Predictions of a model fitted to DFT for materials that may not exist (not calculations):

ML-DFT (r2SCAN) run on Ti3Pt/α-Ga2O3(11-20) Schottky junction finished: interface energy per unit area = -4.46 J m⁻²
ML-DFT (r2SCAN) run on Zr2Rh/Si(110) Schottky junction finished: interface energy per unit area = -0.46 J m⁻²
ML-DFT (r2SCAN) run on VIr3 on Si(001), with segregated Y finished: interface energy per unit area = -0.42 J m⁻²
ML-DFT (r2SCAN) run on Cr3Si on 4H-SiC(000-1) finished: interface energy per unit area = 2.74 J m⁻²
ML-DFT (r2SCAN) run on RhPb/CdSe(10-10) Schottky junction finished: interface energy per unit area = 0.43 J m⁻²
ML-DFT (r2SCAN) run on OsB2/ZnO(000-1) Schottky junction finished: interface energy per unit area = 0.85 J m⁻²
ML-DFT (r2SCAN) run on Ti3Au/β-Ga2O3(010) Schottky junction finished: interface energy per unit area = -2.09 J m⁻²
ML-DFT (r2SCAN) run on LaZn4/InAlAs2(001) Schottky junction finished: interface energy per unit area = -0.32 J m⁻²
ML-DFT (r2SCAN) run on Rh3Se8/ZnSe(001) Schottky junction finished: interface energy per unit area = 0.84 J m⁻²
ML-DFT (r2SCAN) run on K/GaAs(110) Schottky junction finished: interface energy per unit area = -0.24 J m⁻²
ML-DFT (r2SCAN) run on NbN/Ge(111) Schottky junction finished: interface energy per unit area = 0.72 J m⁻²
ML-DFT (r2SCAN) run on ZrGa/BP(001) Schottky junction finished: interface energy per unit area = 0.76 J m⁻²
ML-DFT (r2SCAN) run on AuCu3/AlP(001) Schottky junction finished: interface energy per unit area = 0.95 J m⁻²
ML-DFT (r2SCAN) run on ErS on Ge(111) finished: interface energy per unit area = 0.40 J m⁻²
ML-DFT (r2SCAN) run on VRh/BeTe(001) Schottky junction finished: interface energy per unit area = 0.86 J m⁻²
ML-DFT (r2SCAN) run on NiSi2/InAs(001) Schottky junction finished: interface energy per unit area = 1.00 J m⁻²